A fitted model's guesses for possibly hypothetical materials

bilayer AuS by ML-r2SCAN+rVV10 (remark: this method failed a lab check) -> work of separation 0.377 J/m²
cubic SrO(100)/tetragonal CuAlTe₂(001) interface, fit 2 by ML-r2SCAN+rVV10 with HSE06 band edges -> valence offset (film less substrate) 0.00 eV
yttrium(III) telluride (R3̄), (112̄0) face by ML-r2SCAN+rVV10 -> ionization potential 5.41 eV
Ca₄Au₃As (I4/mmm) by ML-PBEsol + SOC -> resistivity at 300 K 33.9 μΩ cm
Sr2TmSbO6 (P21/c), (001) surface by ML-r2SCAN meta-GGA (remark: 4f levels left out) -> ionization potential 4.70 eV
La₆Th₈Mg₃Bi₂₁ (P6̄) by ML-r2SCAN meta-GGA -> predicted band gap 0.00 eV
rhombohedral RbTmO₂(101̄1)/tetragonal HfSiO₄(100) interface by ML-r2SCAN+rVV10 with HSE06 band edges (remark: 4f levels left out) -> valence offset (film less substrate) 1.43 eV
Zr4PdRh2Au (R-3m) by ML-r2SCAN meta-GGA -> plasma frequency 4.74 eV